A fitted model's guesses for possibly hypothetical materials (not simulated directly).

With ML-r²SCAN with HSE06's shift, we obtain for Ge24As11Hf65 metallic glass (remark: a learned potential made the glass; this method failed a lab check) an estimated Tauc gap energy ET of 2.75 eV.

Calculations on the Mg(As) defect in tetragonal Ta4Co5As5 (tantalum cobalt arsenide) (I-4) with ML-r²SCAN with HSE06 band edges (remark: further charges may be stable) yield a (+1/0) defect level above the top of the valence band of 0.67 eV.

With ML-r²SCAN, we obtain for the (01-1) triclinic Ba3Al6Ge2O16 surface (P1) a γ_surf of 1.26 J m-2.

Calculations on monoclinic AlPON2 (C2/c) with ML-r²SCAN yield a hole effective mass mh* of 1.39 m₀.